ML-r2SCAN gives Ga4Sn5 (C2/m) a longitudinal sound speed of 3.84 km/s.

ML-r2SCAN predicts that SrMg2Al (Cmcm) has a longitudinal sound speed of 5.13 km/s.

ML-r2SCAN predicts that O4SSr (I41/a) has a longitudinal sound speed of 5.63 km/s.

ML-r2SCAN gives Co2In13Mg4Pd2 (P-3m1) a longitudinal sound speed of 3.69 km/s.

ML-r2SCAN+U gives MnNa3O8Tl2 (P-1) a longitudinal sound speed of 4.10 km/s.

ML-r2SCAN predicts that Ba2CaGe3Ni4 (P-4m2) has a longitudinal sound speed of 3.96 km/s.

ML-r2SCAN predicts that CoSn3V12 (Pmmm) has a longitudinal sound speed of 5.87 km/s.

ML-r2SCAN+U predicts that Co3MgMnO8 (C2/m) has a longitudinal sound speed of 6.75 km/s.

ML-r2SCAN+rVV10 predicts that Bi4InSr2 (I4/mmm) has a longitudinal sound speed of 2.87 km/s.

ML-r2SCAN gives Gd4Nb2O11 (P3221) a longitudinal sound speed of 5.59 km/s.

ML-r2SCAN+rVV10 gives TmTe (Fm-3m) a longitudinal sound speed of 3.43 km/s.

ML-r2SCAN predicts that MnRh3Zn2 (Cmmm) has a longitudinal sound speed of 5.49 km/s.

ML-r2SCAN gives Al2Ho (Imma) a longitudinal sound speed of 5.26 km/s.

ML-r2SCAN+rVV10 gives La2SeSr (Pmmn) a longitudinal sound speed of 3.20 km/s.

ML-r2SCAN gives Ca3ZnH4Cl4 (P4/nmm) a longitudinal sound speed of 5.30 km/s.

ML-r2SCAN gives PdTi4Zn3 (P4/mmm) a longitudinal sound speed of 5.40 km/s.

ML-r2SCAN gives Ag2Cu5Rh (I4/mmm) a longitudinal sound speed of 4.66 km/s.

ML-r2SCAN predicts that Ga2TiGe (P4/mmm) has a longitudinal sound speed of 4.93 km/s.

ML-r2SCAN+U predicts that F22Mg3Ni4Sr (I4/mmm) has a longitudinal sound speed of 5.91 km/s.

ML-r2SCAN predicts that C2CaFe8La (P6/mmm) has a longitudinal sound speed of 5.75 km/s.

ML-r2SCAN gives ScTa2B6Pd6W2 (P3m1) a longitudinal sound speed of 5.77 km/s.

ML-r2SCAN+U predicts that BaNb4O6 (Fmm2) has a longitudinal sound speed of 7.01 km/s.

ML-r2SCAN+rVV10 gives MgH36C40SO2 (P-1) a longitudinal sound speed of 3.93 km/s.

ML-r2SCAN gives In2LaMgPt2 (P-3m1) a longitudinal sound speed of 3.55 km/s.

ML-r2SCAN predicts that Al3AuY4 (Pmm2) has a longitudinal sound speed of 4.61 km/s.

ML-r2SCAN+rVV10 gives Ag3Ba2Bi4Ga (P-4m2) a longitudinal sound speed of 2.85 km/s.

ML-r2SCAN predicts that Mg3Rh21ScSn6Ti6 (P-3m1) has a longitudinal sound speed of 5.51 km/s.

ML-r2SCAN predicts that AgPdSr (Cmcm) has a longitudinal sound speed of 3.48 km/s.

ML-r2SCAN gives B3BrO9Sr5 (C2/m) a longitudinal sound speed of 5.14 km/s.

ML-r2SCAN predicts that PtSc2Zn2 (I4mm) has a longitudinal sound speed of 4.60 km/s.

ML-r2SCAN predicts that Ag2Al3La2 (Cmcm) has a longitudinal sound speed of 4.39 km/s.

ML-r2SCAN predicts that matlockite-type ClOTb has a longitudinal sound speed of 4.46 km/s.